Properties predicted by machine learning

Crystal & Space group & Functional & Remark & Result \\
\hline
Y$_8$MgZnCu$_9$O$_{22}$ & P1, #1 & ML-HSE06 & - & predicted bandgap energy 1.43 eV \\
La$_5$Rh$_2$Au$_5$(40$\bar{1}$) & C2/m, #12 & ML-r2SCAN & - & electron work function 3.03 eV \\
RuO$_2$(110)/MgRh$_2$O$_4$(100) & - & ML-r²SCAN+rVV10 & this method failed a lab check & work of separation 2.56 J/m^2 \\
Yb$_3$FeAl$_2$O$_9$(20$\bar{1}$) & C2/m, #12 & ML-r²SCAN+U & - & ionization potential (IP) 6.14 eV \\